A fitted model's guesses for known or invented materials (not first-principles results):

compound; space group; theory; result
Ti2Au2In; P4/mbm; ML-DFT (r2SCAN); plasma frequency 2.56 eV
TaMoTe4; P2/m; ML-r2SCAN+rVV10; plasma frequency 2.24 eV
Pd9Pt2Au; P4/mmm; ML-DFT (r2SCAN); plasma frequency 5.45 eV
Zn5Ag; Amm2; ML-DFT (r2SCAN); plasma frequency 8.15 eV
Hf4B2Te; P63/mmc; ML-DFT (r2SCAN); plasma frequency 3.20 eV
Sr2Ca2MgScN4; I4/mmm; ML-DFT (r2SCAN); plasma energy in r2SCAN 1.67 eV
Ba5Sr2Zn3Ga8Sb; Pm; ML-DFT (r2SCAN); plasma frequency 2.02 eV
Ir3Zn5; Cmmm; an ML model of the bands' velocities (r2SCAN, with PBEsol's spin-orbit correction); plasma energy in r2SCAN 4.36 eV
Ag4Zn2Ga5; C2/m; ML-DFT (r2SCAN); plasma frequency 6.10 eV
Hf4Co3Rh; Pmm2; ML-DFT (r2SCAN); plasma frequency 2.63 eV
RbNb4O5F; P4/mmm; ML-r2SCAN, from the Fermi surface; mean plasma frequency 2.72 eV
Sc2PdGa8; I4cm; ML-DFT (r2SCAN); plasma frequency 4.24 eV
Pd6PH2; Cmcm; ML-DFT (r2SCAN); plasma frequency 4.27 eV
In3N; P63/mcm; ML-DFT (r2SCAN); plasma frequency 5.71 eV
V2P5; Pnma; ML-DFT (r2SCAN); plasma frequency 1.89 eV
Tc4Os3Al; Pmm2; ML-DFT (r2SCAN); plasma frequency 4.69 eV
Au2PbSb; P-6m2; ML-DFT (r2SCAN); plasma frequency 6.69 eV
La2NbRh4As3; Cm; ML-DFT (r2SCAN); plasma frequency 1.82 eV
Ta4Nb3Ni; P4/mmm; ML-DFT (r2SCAN); plasma frequency 5.38 eV
Pt4IrIn3; Pmm2; ML-DFT (r2SCAN); plasma frequency 4.54 eV
ordered Mg1.5Zn0.5ScCu2; R3m; ML-DFT (r2SCAN); plasma frequency 4.65 eV
ordered Ba1.5Sr1.5Sc4Ge4; Imm2; ML-DFT (r2SCAN); plasma frequency 1.03 eV
Tc5Al4Ge6; I4; ML-DFT (r2SCAN); plasma frequency 1.86 eV
La21Ho2Tl2Pt3Rh12; Pmm2; ML-DFT (r2SCAN); plasma frequency 2.24 eV